Estimated by a model fitted to DFT

1. film of β-MoTe₂(001) on NiSi(011): surrogate r2SCAN+rVV10 work of separation 0.76 J/m²
2. film of TaB(010) on Tb(0001): surrogate r2SCAN+rVV10 work of separation 4.07 J/m²
3. film of MnIr(112) on V₂B₃(010): surrogate r2SCAN+rVV10 work of separation 4.77 J/m²
4. film of CaS(100) on SrBi₂Ta₂O₉(100): surrogate r2SCAN+rVV10 work of separation 1.14 J/m²
5. Pm-3m ScAl3(110) on Pca21 ZrO2(110): surrogate r2SCAN+rVV10 (remark: this method failed a lab check: work of separation) work of separation 1.79 J/m²
6. film of Rb₂Te(110) on Ba₂CaWO₆(112): surrogate r2SCAN+rVV10 work of separation 1.11 J/m²
7. film of PdSi(011) on Cr₂AlC(0001): surrogate r2SCAN+rVV10 work of separation 3.62 J/m²
8. KMgF₃(110)/Os(0001) interface: surrogate r2SCAN+rVV10 (remark: this method failed a lab check: a work of adhesion's change between two substrates) work of separation 0.56 J/m²
9. P63/mmc Cd(0001) on I-42d CuGaS2(101): surrogate r2SCAN+rVV10 (remark: this method failed a lab check: work of separation) work of separation 0.65 J/m²
10. Pnma TiSi(110) on F-43m TmNiSb(110): surrogate r2SCAN+rVV10 (remark: this method failed a lab check: work of separation) work of separation 2.21 J/m²
11. B-terminated Mo₂B(001)/Y(0001) interface: surrogate r2SCAN+rVV10 (remark: this method has passed no lab check, and failed one on pairs that react) work of separation 3.55 J/m²
12. Pb(111) on Ti-ended Ti2GaC(0001) (211 MAX structure): surrogate r2SCAN+rVV10 (remark: this method has passed no lab check, and failed one on pairs that react) work of separation 2.79 J/m²